ML-r2SCAN+rVV10 and r2SCAN gives monoclinic SnHAsO<sub>4</sub> [P2<sub>1</sub>/c, no. 14] an intensity of the strongest IR band of 1746 km/mol. ML-r2SCAN+U and HSE06 gives monoclinic CaFe<sub>2</sub>(V<sub>2</sub>S<sub>7</sub>)<sub>2</sub> [C2/c, no. 15] an intensity of the strongest IR band of 1846 km/mol. ML-DFT (r2SCAN) predicts that orthorhombic SmP₃O₉ [C222₁, No. 20] has an intensity of the strongest IR band of 1667 km/mol. ML-r2SCAN+U and HSE06 predicts that AuNbS2 [R-3c] has an intensity of the strongest IR band of 161 km/mol. ML-DFT (r2SCAN) predicts that monoclinic DySCl [P2<sub>1</sub>/c, no. 14] has an intensity of the strongest IR band of 305 km/mol. ML-r2SCAN+U and HSE06 gives orthorhombic RbScF<sub>4</sub> [Pbcm, no. 57] an intensity of the strongest IR band of 439 km/mol. ML-DFT (r2SCAN) predicts that rhombohedral MgSiO<sub>3</sub> [R-3, no. 148] has an intensity of the strongest IR band of 1536 km/mol. ML-DFT (r2SCAN) predicts that tetragonal Ba<sub>3</sub>Ge<sub>4</sub>P<sub>6</sub> [P4/n, no. 85] has an intensity of the strongest IR band of 1057 km/mol. ML-DFT (r2SCAN) predicts that BaAgCoF6 [Cc] has an intensity of the strongest IR band of 323 km/mol. ML-r2SCAN+U and HSE06 predicts that Ca2Mo3O8 [P-1] has an intensity of the strongest IR band of 2159 km/mol. ML-DFT (r2SCAN) gives Li3La2TlS3O2 [Ibca] an intensity of the strongest IR band of 1355 km/mol. ML-r2SCAN+U and HSE06 gives SnNi2PdO6 [R3] an intensity of the strongest IR band of 1822 km/mol.